Al2O3 covered by largely disordered Zr3Ni, with 4.5 interfacial O atoms per nm² by ML-r2SCAN (remark: a learned potential made the glass) -> unrelaxed work of separation 3.19 J/m²
ZrO2 covered by WSr by ML-r2SCAN (remark: a learned potential made the glass) -> unrelaxed work of separation 2.73 J/m²
Al2O3 covered by AgSr by ML-r2SCAN (remark: a learned potential made the glass) -> unrelaxed work of separation 1.98 J/m²
HfO2 covered by VY by ML-r2SCAN (remark: a learned potential made the glass) -> unrelaxed work of separation 3.69 J/m²
Al2O3 covered by crystalline MoWC2 by ML-r2SCAN (remark: a learned potential made the glass) -> unrelaxed work of separation 0.96 J/m²
HfO2 covered by Au3Mg by ML-r2SCAN (remark: a learned potential made the glass) -> unrelaxed work of separation 1.64 J/m²
HfO2 covered by crystalline V3Al by ML-r2SCAN (remark: a learned potential made the glass) -> unrelaxed work of separation 3.26 J/m²
Hf3Mo on amorphous HfSiO4 with 7 O/nm² between them by ML-r2SCAN (remark: a learned potential made the glass) -> unrelaxed work of separation 2.19 J/m²
Mn on amorphous ZrO2 by ML-r2SCAN (remark: a learned potential made the glass) -> unrelaxed work of separation 3.01 J/m²
HfO2 covered by crystalline RhTaC2 by ML-r2SCAN (remark: a learned potential made the glass) -> unrelaxed work of separation 1.67 J/m²
HfO2 covered by CaTi by ML-r2SCAN (remark: a learned potential made the glass) -> unrelaxed work of separation 3.20 J/m²
Al2O3 covered by Pd3In, with 4.5 interfacial O atoms per nm² by ML-r2SCAN (remark: a learned potential made the glass) -> unrelaxed work of separation 2.40 J/m²
Al2O3 covered by Ca3Ir by ML-r2SCAN (remark: a learned potential made the glass) -> unrelaxed work of separation 2.43 J/m²
Al2O3 covered by crystalline HfTiC2, with 7 interfacial O atoms per nm² by ML-r2SCAN (remark: a learned potential made the glass) -> unrelaxed work of separation 1.95 J/m²
HfO2 covered by crystalline IrAlN2, with 2 interfacial O atoms per nm² by ML-r2SCAN (remark: a learned potential made the glass) -> unrelaxed work of separation 3.52 J/m²
HfO2 covered by crystalline Mo3WC4 by ML-r2SCAN (remark: a learned potential made the glass) -> unrelaxed work of separation 1.39 J/m²
ZrO2 covered by crystalline AlTaN2 by ML-r2SCAN (remark: a learned potential made the glass) -> unrelaxed work of separation 2.71 J/m²
HfO2 covered by LuRu by ML-r2SCAN (remark: a learned potential made the glass) -> unrelaxed work of separation 3.56 J/m²
HfO2 covered by crystalline TaAlN2, with 7 interfacial O atoms per nm² by ML-r2SCAN (remark: a learned potential made the glass) -> unrelaxed work of separation 4.87 J/m²
SnGa on amorphous SiO2 by ML-r2SCAN (remark: a learned potential made the glass) -> unrelaxed work of separation 0.09 J/m²
Al2O3 covered by W3Hf, with 7 interfacial O atoms per nm² by ML-r2SCAN (remark: a learned potential made the glass) -> unrelaxed work of separation 2.31 J/m²
crystalline Ni3Re on amorphous Al2O3 by ML-r2SCAN (remark: a learned potential made the glass) -> unrelaxed work of separation 1.68 J/m²
Rh3Pd on amorphous Al2O3 with 4.5 O/nm² between them by ML-r2SCAN (remark: a learned potential made the glass) -> unrelaxed work of separation 1.64 J/m²
CuZr on amorphous ZrO2 by ML-r2SCAN (remark: a learned potential made the glass) -> unrelaxed work of separation 3.72 J/m²
ZrO2 covered by crystalline W3YN4, with 2 interfacial O atoms per nm² by ML-r2SCAN (remark: a learned potential made the glass) -> unrelaxed work of separation 3.70 J/m²
HfSiO4 covered by crystalline OsRu, with 4.5 interfacial O atoms per nm² by ML-r2SCAN (remark: a learned potential made the glass) -> unrelaxed work of separation 0.89 J/m²
Nb3Fe on amorphous HfSiO4 by ML-r2SCAN (remark: a learned potential made the glass) -> unrelaxed work of separation 2.08 J/m²
HfSiO4 covered by Pt3Rh by ML-r2SCAN (remark: a learned potential made the glass) -> unrelaxed work of separation 0.79 J/m²
CdRu on amorphous SiO2 by ML-r2SCAN (remark: a learned potential made the glass) -> unrelaxed work of separation 0.20 J/m²
ZrO2 covered by crystalline Hf3ZrN4 by ML-r2SCAN (remark: a learned potential made the glass) -> unrelaxed work of separation 2.94 J/m²
ZrO2 covered by Ru3Cu, with 7 interfacial O atoms per nm² by ML-r2SCAN (remark: a learned potential made the glass) -> unrelaxed work of separation 2.24 J/m²
ZrO2 covered by BaNb by ML-r2SCAN (remark: a learned potential made the glass) -> unrelaxed work of separation 2.69 J/m²